# Surrogate-model predictions for possibly hypothetical materials (not simulated directly)

We ran ML-r2SCAN+rVV10 on a cubic Fe (110)/monoclinic GdNbO<sub>4</sub> (010) junction (remark: this method failed a lab check) and found that its work of separation (WoS) is 1.2 J m⁻².
When amorphous Ge31Ga12Se26S31 is calculated with ML-r2SCAN+D3 (remark: a learned potential made the glass), the ΔE<sub>form</sub> is -0.3 eV/atom.
When the (31-1) surface of MnTaS4 (C2/m) is calculated with ML-r2SCAN+rVV10, the work function Φ is 5.5 eV.
We ran ML-r2SCAN on Hg<sub>6</sub>Mg<sub>9</sub>SSe<sub>15</sub> (P-1, triclinic) (at 300 K) and found that its isotopically pure lattice thermal conductivity is 0.8 W/mK.
We ran ML-PBEsol + SOC on As<sub>2</sub>GeY<sub>2</sub> (P3m1, trigonal) and found that its intrinsic resistivity at 300 K is 40 μΩ-cm.
We ran ML-r2SCAN with HSE06 band edges on the interface between HfGe and AlAs (001) (remark: this method failed a lab check) and found that its Schottky barrier height for electrons is 0.7 eV.
We ran ML-r2SCAN+rVV10 with HSE06 band edges on an In (001) contact to WSi<sub>2</sub>N<sub>4</sub> monolayer (remark: this method failed a lab check) and found that its Schottky barrier height for electrons is 0.9 eV.
We ran ML-r2SCAN+rVV10 on a neutral gallium monovacancy (V<sub>Ga</sub>) in yttrium gallium sulfide (Y<sub>6</sub>GaS<sub>5</sub>) (I4<sub>1</sub>md, tetragonal) (Ga-rich) and found that its formation enthalpy is 2.2 eV.
We ran ML-r2SCAN on rubidium copper mercury oxide (Rb<sub>4</sub>Cu<sub>2</sub>HgO<sub>4</sub>) (Pmna, orthorhombic) and found that its estimated band gap E<sub>g</sub> is 1.8 eV.
When Hf11Co6Bi4B13 (Pmmm) is calculated with ML-r2SCAN, the intrinsic resistivity at 300 K is 42 μΩ-cm.
We ran ML-r2SCAN on AlGaGeS<sub>4</sub> (P1, triclinic) and found that its estimated band gap E<sub>g</sub> is 2.1 eV.
We ran ML-r2SCAN+rVV10 with HSE06 band edges on the Ir (111)/BP (110) (zinc blende type) interface and found that its Schottky barrier height for electrons is 1.4 eV.